ML estimates for real and hypothetical materials (not first-principles results):

ML-DFT (r2SCAN) run on BaMg5BeP2 in P4/mmm finished: lowest plasmon frequency = 11.9 eV
ML-DFT (r2SCAN) run on yttrium silicide (YSi₂) in P6/mmm finished: lowest plasmon frequency = 16.2 eV
ML-r²SCAN+rVV10 run on indium iridium telluride (InIrTe) in P3m1 finished: lowest plasmon frequency = 15.8 eV
ML-DFT (r2SCAN) run on K3Cu2Sn4 in C2/m finished: lowest plasmon frequency = 10.3 eV
ML-DFT (r2SCAN) run on BaPdCuSn₂ intermetallic in P4/nmm finished: lowest plasmon frequency = 11.5 eV
ML-DFT (r2SCAN) run on lanthanum rhodium platinum silicide (La₂Rh₃PtSi₄) in R3m finished: lowest plasmon frequency = 15.7 eV
ML-DFT (r2SCAN) run on La₂Ag₂Zn₁₅ intermetallic in R3̄m finished: lowest plasmon frequency = 11.9 eV
ML-DFT (r2SCAN) run on VMoZnIr intermetallic in Pmmm finished: lowest plasmon frequency = 16.1 eV
ML-DFT (r2SCAN) run on Hf4N5 in I4/m finished: lowest plasmon frequency = 1.5 eV
ML-DFT (r2SCAN) run on LaCu₂ intermetallic in I4̄2d finished: lowest plasmon frequency = 11.5 eV
ML-r²SCAN+rVV10 run on cobalt tantalum telluride (Co₂TaTe₆) in C2/m finished: lowest plasmon frequency = 18.9 eV
ML-DFT (r2SCAN) run on Zr₃Sc₂Cu₃Ru₂ intermetallic in Amm2 finished: lowest plasmon frequency = 13.7 eV
ML-DFT (r2SCAN) run on Hf₃₂MgV₁₆Au₇ intermetallic in R3̄m finished: lowest plasmon frequency = 16.6 eV
ML-DFT (r2SCAN) run on Sc₃Be₂Al intermetallic in P3̄m1 finished: lowest plasmon frequency = 14.2 eV
ML-DFT (r2SCAN) run on SrAu₄Zn intermetallic in P6̄m2 finished: lowest plasmon frequency = 8.6 eV
ML-DFT (r2SCAN) run on La₃Pt₃Al₈ intermetallic in C2/m finished: lowest plasmon frequency = 14.2 eV